At the ML-DFT (r2SCAN) level, a neutral Co vacancy (V_Co) in MnCo3GeC (space group P4/m) (Co-rich) shows an energy of formation of 0.56 eV.

According to ML-r2SCAN with HSE06 band edges, Al on Zn's site in ZnAl2SiN4 (space group P21) (in the growth that favours it most) (remark: further charges may be stable) has a formation energy with the Fermi level at midgap of -0.18 eV.

At the ML-r2SCAN+rVV10 level, the Mg(10-10)/ML arsenene contact shows an unrelaxed interfacial cleavage energy of 0.53 J/m^2.

According to ML-r2SCAN with HSE06 band edges, a P vacancy (V_P) in BaCaZnP2 (space group Cmc21) (in the growth that favours it most) (remark: further charges may be stable) has a formation energy with the Fermi level at midgap of 0.77 eV.